Calculated results with some random noise added

1. HfO2 (space group Pca21), C at an O site next to Y on the Hf site: approximate HSE06 defect-pair binding energy for C_O(-2) + Y_Hf(-1) → C_O–Y_Hf(-3) -0.65 eV